ZnSbCl7 (No. 160) by ML-r2SCAN+rVV10 => predicted band-gap energy 1.43 eV
a-Ba2Y2O5/monolayer MoS2 interface by ML-r2SCAN with hybrid band edges (remark: a learned potential made the glass; this method failed a lab check) => CBO (Ba2Y2O5 relative to MoS2) 3.27 eV
Al3Te4 (No. 166), (0001) face by ML-RPBE => RPBE adsorption energy of COOH 0.49 eV
a-Ca0.57Al0.24Nb0.19O1.4 by ML-r2SCAN+rVV10 (remark: a learned potential made the glass) => Young's modulus 82 GPa
Ni3Al5 (C2/c) by ML-r2SCAN => formation energy from the elements -0.55 eV per atom
Sr2PbV2O8 (No. 160), (10-17) face by ML-r2SCAN => E_vac − E_VBM 6.25 eV
In0.9375Al0.0625As0.8125Sb0.1875/AlxGa1−xSb (x = 0.875) heterojunction, strained to GaSb (001) by ML-HSE06 + spin-orbit coupling (remark: this method failed a lab check) => VBO (In0.9375Al0.0625As0.8125Sb0.1875 relative to Al0.875Ga0.125Sb) -0.09 eV
Bi2ZnZrO6 (P21), Dy on Zn's site by ML-HSE06 (remark: further charges may be stable; 4f levels left out) => (+/0) defect level above the top of the valence band 3.40 eV
Mg3Al2O6 (No. 139), (001) face by ML-r2SCAN => energy of fluorine adsorption with the regularized-restored SCAN (r²SCAN) functional 1.44 eV
Tb2Te4O11 (No. 15) by ML-r2SCAN => mh* 2.35 m0
Li3Zn3In6O16 (No. 4) by ML-r2SCAN+U => modulus of rigidity (G) 44.9 GPa
Ba2RhGa3Ge4 (No. 115) by ML-r2SCAN => plasma frequency 4.02 eV